Estimates for ideal, clean interfaces

Compound, Theory, Remark, W_sep [J/m2]
K2PdCl4(111) (P4/mmm) covered by NbRu(101) (P4/mmm), surrogate r²SCAN+rVV10, this method failed a lab check: work of separation, 1.96
I4/mcm Hf2Si(001) on I4/mmm Ca4P2O(001), surrogate r²SCAN+rVV10, this method failed a lab check: work of separation, 1.59
YMg(111) (Pm-3m) covered by LaPt2(111) (Fd-3m), surrogate r²SCAN+rVV10, -, 3.14
Nb2GaC(0001) (P63/mmc) covered by Mg(0001) (P63/mmc), surrogate r²SCAN+rVV10, -, 3.29
PrOCl(001) (P4/nmm) covered by TbAs(100) (Fm-3m), surrogate r²SCAN+rVV10, this method failed a lab check: work of separation, 0.74
BaTe2(101) (I4/mcm) covered by W(100) (Im-3m), surrogate r²SCAN+rVV10, this method failed a lab check: work of separation, 2.69
Sr(001) on top of TaN(10−11) (ε-TaN type), surrogate r²SCAN+rVV10, "this method has passed no lab check, and failed one on pairs that react", 1.93
MgBr2(0001) (P-3m1) covered by Ag(111) (Fm-3m), surrogate r²SCAN+rVV10, this method failed a lab check: work of separation, 0.32
LaPt2(110) (Fd-3m) covered by Pd4Se(110) (P-421c), surrogate r²SCAN+rVV10, -, 3.81
BaSe(100) (Fm-3m) covered by Cu15Si4(110) (I-43d), surrogate r²SCAN+rVV10, this method failed a lab check: work of separation, 1.27
Zr(0001) on top of thortveitite-type Y2Si2O7(110), surrogate r²SCAN+rVV10, this method failed a lab check: a work of adhesion's change between two substrates, 1.68
BaZnF4(010) (Cmc21) covered by FePt(100) (P4/mmm), surrogate r²SCAN+rVV10, this method failed a lab check: work of separation, 0.58